All results below come from a machine-learned surrogate that estimates what the named method would give; none is a calculation or measurement. Some random noise has been added.

Result for the nearest-neighbour configuration of the Ni_Si substitutional defect and the P_Si substitutional defect in Si (Fd-3m) (remark: all defects neutral), ML-predicted HSE06 level, pairwise binding energy: 1.4 eV.
Result for Ge containing an extra B atom between lattice sites attached to the dopant-decorated vacancy Sb3V, ML-predicted HSE06 level, trap binding energy (last interstitial only, all species neutral, positive if trapped): 3.9 eV.
At the ML-predicted HSE06 level, the capture energy (drop in energy on adding one neutral interstitial to the neutral cluster) for the B_i defect bound to the Al2V complex in Ge (Fd-3m) is 5.52 eV.
Note that the ML-predicted HSE06 binding energy (cost of moving the two defects far apart, all species neutral) for a single Mg atom replacing Ge adjacent to the Fe-on-Si substitution in SiGe (F-43m) is about 1.0 eV.
ML-predicted HSE06 predicts the incremental interstitial binding energy for an interstitial Hf atom added to a single InV defect in Si (Fd-3m) (remark: all defects neutral) to be 2.6 eV.
Note that the ML-predicted HSE06 incremental interstitial binding energy for an interstitial Mo atom added to a dopant-vacancy complex of composition Be4V in germanium (remark: all defects neutral) is about 1.50 eV.
The ML-predicted HSE06 data give the pair dissociation energy (energy needed to split the neutral pair into isolated neutral defects) for the 1NN complex of the Hf interstitial with one Ga atom in place of a host Ge atom in SiGe, ordered as zinc blende (the real alloy is random) as 1.7 eV.
The pairing energy (isolated neutral defects minus neutral pair, positive if bound) that ML-predicted HSE06 assigns to the nearest-neighbour configuration of substitutional Zn on the Ge site and Cr at a site normally held by Ge in SiGe, ordered as zinc blende (the real alloy is random) is 0.7 eV.
In the case of the nearest-neighbour pair of C at a site normally held by Si and H at an interstitial site in SiGe (F-43m), the association energy (energy released on pairing, with all species neutral) from ML-predicted HSE06 is 1.6 eV.
Note on the defect in silicon made by adding Pd at an interstitial site to a vacant site bordered by two B in substitutional positions: trap binding energy (last interstitial only, all species neutral, positive if trapped) with ML-predicted HSE06 is 3.6 eV.
According to ML-predicted HSE06, the neutral-pair binding energy (positive when the pair is more stable than its separate neutral parts) for a pair of adjacent defects in SiGe comprising P substituting for Si and the N interstitial equals 0.9 eV.
The ML-predicted HSE06 defect-defect binding energy for the nearest-neighbour pair of an interstitial Nb atom and interstitial F in Si (remark: all defects neutral) is about 1.0 eV.
ML-predicted HSE06 puts the pairing energy (isolated neutral defects minus neutral pair, positive if bound) for the nearest-neighbour pair of Mg at a site normally held by Ge and In on the Ge sublattice in germanium at 0.6 eV.
Using ML-predicted HSE06, we find that the pair binding energy for the first-neighbour pair formed by substitutional Sn on the Ge site and the Mn interstitial in SiGe, ordered as zinc blende (the real alloy is random) (remark: all defects neutral) is 0.0 eV.
[ML-predicted HSE06] The incremental binding energy (separate cluster and interstitial minus the combined complex, all neutral) for germanium containing an extra Li atom between lattice sites attached to a dopant-vacancy complex of composition Mg2V is 1.3 eV.
Evaluating the pair binding strength (energy by which the neutral pair lies below its separate neutral constituents) for the Cr interstitial immediately neighbouring the Ag interstitial in Si (Fd-3m) with ML-predicted HSE06 gives 0.15 eV.
For the C2V cluster in Si (Fd-3m) with an interstitial Ni atom attached, the ML-predicted HSE06 interstitial binding energy (relative to the existing neutral cluster and a distant neutral interstitial, positive if bound) is 2.4 eV.
